Surrogate-model predictions for possibly hypothetical materials:

Calculations on FePd (100) (P4/mmm) on top of Ca₃WO₆ (010) (P2₁/c) with ML-r2SCAN+rVV10 with HSE06 band edges (remark: this method failed a lab check) yield a Schottky barrier Φn of 0.58 eV.
Calculations on amorphous silicon scandium aluminum lanthanum oxynitride (Sc/(Si+Sc+Al+La) = 0.23, Al/(Si+Sc+Al+La) = 0.11, La/(Si+Sc+Al+La) = 0.09, N/(N+O) = 0.37) with ML-HSE06 hybrid DFT (remark: a learned potential made the glass) yield a predicted electronic band gap taking tail states into account of 4.23 eV.
With ML-DFT (PBEsol), we obtain for copper thiochromite (Fd3̄m) an intrinsic resistivity at 300 K of 80 μΩ cm.
With ML-r2SCAN+rVV10, we obtain for BaCuSr₂ (Cmcm) a rigidity modulus of 8.1 GPa.
With ML-r2SCAN meta-GGA, we obtain for Pt₄Rh₂W (C2/m) a plasma frequency of 4.12 eV.
Calculations on P diffusing interstitially in Mo₃P₂ (R3̄m) (path: the easiest) with ML-r2SCAN on a learned potential's paths yield a migration energy of 1.33 eV.
Calculations on Ti4Si5O18 (C2/c) with ML-r2SCAN meta-GGA yield a static dielectric constant ε0 of 13.7.
Calculations on BiGa on an a-SiO₂ substrate with ML-r2SCAN meta-GGA (remark: a learned potential made the glass) yield a work of separation with slabs frozen at the interface geometry of 0.07 J/m^2.
With ML-r2SCAN meta-GGA, we obtain for AsFe₂Sn (112̄1) (P6̄m2) an electron work function of 4.43 eV.
Calculations on the (0001) surface of Li2SrTe2 (P-3m1) with ML-r2SCAN meta-GGA yield a specific surface energy of 0.28 J/m^2.
Calculations on MnS₄Sc₂ (130) (Cmc2₁) with ML-r2SCAN meta-GGA yield a VBM depth below vacuum of 5.21 eV.
Calculations on Al₂GaW (I4/mmm) with ML-r2SCAN meta-GGA yield a ΔEf of -0.09 eV atom⁻¹.
Calculations on tristrontium silicate (P4/ncc) with ML-r2SCAN meta-GGA yield a predicted energy band gap of 4.55 eV.
With ML-DD-RSH-CAM, we obtain for Cr on Zn's site in Mg2Zn3TeS4 (I-4m2) (remark: further charges may be stable) a trap level Et − Ev (0/+1) of 0.37 eV.
Calculations on a N atom occupying a S lattice site in B₂Cu₂S₃Se (C2) with ML-HSE06 hybrid DFT (remark: further charges may be stable) yield a trap level Et − Ev (−1/0) of 0.12 eV.
Calculations on Fm-3m Ag(110) on P21/c TaON(100) with ML-r2SCAN+rVV10 (remark: this method failed a lab check) yield an ideal work of separation of 0.96 J/m^2.
Calculations on Al₂CCr₂La (Cm) with ML-r2SCAN meta-GGA yield a B0 of 91 GPa.
With ML-r2SCAN meta-GGA, we obtain for BMo₁₀N₁₂P₂Ti₄ (Imma) a predicted energy band gap of 0.00 eV.
With ML-r2SCAN+rVV10, we obtain for LiRbSe₃Ti (I4̄m2) (remark: without LO-TO splitting) a highest phonon wavenumber at q = 0 (without LO–TO splitting) of 415 cm-1.
With ML-HSE06 hybrid DFT, we obtain for a Sb interstitial in N₅SbSr₄Zr (P6₃/m) (remark: further charges may be stable) a trap level Et − Ev (0/+1) of 0.98 eV.
Calculations on In₇IrO₈V (F4̄3m) with ML-r2SCAN+U, with HSE06's ε∞ yield a static dielectric constant ε0 of 17.7.
With ML-r2SCAN+rVV10, we obtain for the Sb (0001)/YF₃ (010) interface (remark: this method failed a lab check) an ideal work of separation of 0.21 J/m^2.
Calculations on Cd2O(O2) (P21/c) with ML-r2SCAN meta-GGA yield a B0 of 120 GPa.
Calculations on a-Sc₀.₉Hf₀.₁O₁.₁₃N₀.₂₈/GaN with ML-r2SCAN with hybrid band edges (remark: a learned potential made the glass; this method failed a lab check) yield a conduction-band offset ΔEc (insulator relative to the semiconductor) of 1.27 eV.
Calculations on Ca2FeAlO5 (Pnma) with ML-r2SCAN+U and HSE06 yield a static dielectric constant ε0 of 15.1.
Calculations on Ag₃BiO₂S₄Si (Cm) with ML-r2SCAN meta-GGA yield a ΔEf of -0.78 eV atom⁻¹.
With ML-r2SCAN+rVV10, we obtain for the (102) surface of FrCdCl3 (Pnma) (from the bulk band edges) a VBM depth below vacuum of 7.10 eV.
With ML-r2SCAN meta-GGA, we obtain for amorphous Hf₀.₃₆Ti₀.₁₅Si₀.₁₃N₀.₃₆ (remark: a learned potential made the glass) a density (d) of 9.61 g cm⁻³.
Calculations on In on the Ag site in Ag₂AlInO₄ (P3̄m1) with ML-HSE06 hybrid DFT (remark: further charges may be stable) yield a trap level Et − Ev (0/+1) of 1.22 eV.
Calculations on RbInSe2 (P21/m) with ML-r2SCAN meta-GGA yield an ion-clamped dielectric constant of 5.34.
With ML-r2SCAN meta-GGA, we obtain for OSn₄Zn₂ (C2/m) a rigidity modulus of 21.8 GPa.
With ML-r2SCAN+rVV10, we obtain for amorphous Co8S53Te39 (remark: a learned potential made the glass) a density (d) of 4.12 g cm⁻³.